Calculated results with some random noise added

## 4H-carborundum, complex of a fluorine dopant on a carbon site and a titanium dopant on a silicon site
approximate DFT-HSE06 results
pair binding energy (F_C (q = +1) + Ti_Si (q = 0) → (F_C-Ti_Si) (q = +1), positive if bound): 0.45 eV

## monoclinic hafnium(IV) oxide, complex of a tantalum dopant on a hafnium site and hydrogen in an interstitial position
approximate DFT-HSE06 results
pair binding energy (Ta_Hf (q = 0) + H_i (q = -1) → (Ta_Hf-H_i) (q = -1), positive if bound): 0.54 eV

## 2H-aluminium nitride, complex of a boron dopant on an aluminum site and a beryllium dopant on an aluminum site
approximate DFT-HSE06 results
pair binding energy (EF = Ev + Eg/2, positive if bound): 0.22 eV

## wurtzite gallium mononitride, complex of a carbon dopant on a nitrogen site and fluorine in an interstitial position
approximate DFT-HSE06 results
remark: C_N–F_i(+1) can rearrange into a lower defect; the host may rearrange around C_N–F_i(+1); C_N–F_i can rearrange into a lower defect
transition level ε(+/0) measured down from the CBM: 2.14 eV